| crystal | method | n-type SBH [eV] |
|---|---|---|
| CuPd(110) on KBr(001) (rock salt structure) | ML-r2SCAN+rVV10 with HSE06 band edges | 2.36 |
| La2SiO5(−101) (X1 oxyorthosilicate type) with an Ag(001) overlayer | ML-r2SCAN+rVV10 with HSE06 band edges | 2.81 |
| GaN(10−10) (wurtzite type) with a Pd(001) overlayer | ML-r2SCAN+rVV10 with HSE06 band edges | 1.79 |
| YOF(0001) (rhombohedral oxyfluoride type) with a TiN(001) overlayer | ML-r2SCAN+rVV10 with HSE06 band edges | 1.46 |
| YVO4(100) (zircon type) with an AgMg(110) overlayer | ML-r2SCAN+rVV10 with HSE06 band edges | 0.28 |
| Bi(0001) on Sn-ended SrSnO3(010) (orthorhombic perovskite structure) | ML-r2SCAN+rVV10 with HSE06 band edges | 1.00 |
| WO3(001) (monoclinic tungsten trioxide type) with a V(110) overlayer | ML-r2SCAN+rVV10 with HSE06 band edges | -0.01 |
| NaF(110) (rock salt type) with a Cd(0001) overlayer | ML-r2SCAN+rVV10 with HSE06 band edges | 3.22 |
| Bi2O3(010) (bismite type) with a Sn(100) overlayer | ML-r2SCAN+rVV10 with HSE06 band edges | 1.03 |
| Sn(100) on Y2Si2O7(110) (thortveitite structure) | ML-r2SCAN+rVV10 with HSE06 band edges | 2.50 |
| Hf-terminated SrHfO3(010) (orthorhombic perovskite type) with a Cu(111) overlayer | ML-r2SCAN+rVV10 with HSE06 band edges | 2.58 |
| ZnAl2O4(001) (spinel type) with a Sb(0001) overlayer | ML-r2SCAN+rVV10 with HSE06 band edges | 2.97 |